| compound | space group | system | functional | surface energy per unit area [J/m2] |
|---|---|---|---|---|
| lanthanum cobalt silicide La2Co2Si | R-3m | (10-11) surface plane | ML-r2SCAN+rVV10 | 1.22 |
| BaSrYBiO6 | P42/n | (101) surface plane | ML-r2SCAN meta-GGA | 1.23 |
| Ac2AgPO2 | R3m | (01-12) surface plane | ML-r2SCAN meta-GGA | 0.77 |
| niobium vanadium selenide Nb2VSe9 | P21/m | (100) surface plane | ML-r2SCAN+rVV10 | 0.23 |
| As2In2Se5 | P-3m1 | (10-14) surface plane | ML-r2SCAN+rVV10 | 0.33 |
| scandium strontium nitride ScSr4N4 | I4/m | (001) surface plane | ML-r2SCAN meta-GGA | 0.57 |
| Zr3Ta2Hf3 intermetallic | P63/mcm | (10-11) surface plane | ML-r2SCAN meta-GGA | 2.05 |
| lithium bismuth selenide LiBiSe2 | R-3m | (21-34) surface plane | ML-r2SCAN+rVV10 | 0.45 |
| Li2NiAl intermetallic | F-43m | (110) surface plane | ML-r2SCAN meta-GGA | 1.10 |
| La2ZrNi intermetallic | P42/mnm | (310) surface plane | ML-r2SCAN meta-GGA | 1.00 |
| YCoSiN | P4/nmm | (101) surface plane | ML-r2SCAN meta-GGA | 1.96 |
| calcium yttrium hafnium telluride CaY2Hf3Te3 | I4/mmm | (101) surface plane | ML-r2SCAN meta-GGA | 0.98 |